Machine-learning estimates, not calculations

Within ML-estimated r²SCAN+rVV10, a Ru(0001)/BaMg2Bi2(0001) junction (remark: this method failed a lab check: work of separation) is found to have an ideal work of separation of 2.05 J/m2.
Within ML-estimated r²SCAN+rVV10, P63mc MoN(10-10) on Fd-3m Ge(110) (remark: this method failed a lab check: work of separation) is found to have an ideal work of separation of 2.33 J/m2.
a Zr2Ni(101)/CoSn2(101) junction was studied in ML-estimated r²SCAN+rVV10, where its ideal work of separation equals 3.37 J/m2.
a Hf5Si3(0001)/PtSn2(111) junction was studied in ML-estimated r²SCAN+rVV10, where its ideal work of separation equals 3.11 J/m2.